Within ML-DFT (r2SCAN), Zn3W2Mo4 (space group P-3m1, #164) is found to have a predicted band gap of 0.00 eV.
Sc3Ir4Hg2 (space group I4/mmm, #139) was studied in ML-DFT (r2SCAN), where its predicted band gap equals 0.00 eV.